# Estimates from a network trained on simulations for materials that may not exist (not first-principles results)

formula, space group, method, result
SrVO₃, P4/mbm, ML-HSE, electronic permittivity 5.80
Rb2CrPH6, Cm, ML-r²SCAN, electronic permittivity 3.36
RbPaI₆, R3̄m, ML-r²SCAN, electronic permittivity 4.18
Sn₂TiO₆, P4₂/mnm, ML-r²SCAN, electronic permittivity by r2SCAN 4.86
BY7O12, I212121, ML-HSE, electronic permittivity 3.49
Zr₂Ru₃SiTe, R3m, ML-r²SCAN, electronic permittivity 23.8
NaScS₂, R3̄m, ML-HSE, electronic permittivity 5.15
CdTiN₂, I4̄2d, ML-HSE, electronic permittivity 6.90
BaSnSi₂O₆, Cmcm, ML-r²SCAN, electronic permittivity 3.23
MgSr₃Al₈O₁₆, P4̄m2, "ML-HSE06, on the structure from r2SCAN+U", electronic permittivity 2.64
Ba₂AlAsO₆, I4/m, ML-r²SCAN, electronic permittivity 4.22
K₂Te₂O₅, C2/c, ML-HSE, electronic permittivity 3.14
Rb₂Pd₃S₄, Fddd, ML-r²SCAN, electronic permittivity by r2SCAN 6.09
RbCu₂I₃, Cmcm, ML-r²SCAN, electronic permittivity by r2SCAN 4.17
BiAl₂O₅, Pnnm, ML-r²SCAN, electronic permittivity by r2SCAN 4.11
(O₂)HfF₅, Cmmm, ML-HSE, electronic permittivity 3.50